Properties predicted by machine learning for possibly hypothetical materials (not simulated directly)

Au₃PdMo₇V (Pbcm, no. 57) was studied in ML-r²SCAN, where its predicted energy band gap equals 0.00 eV.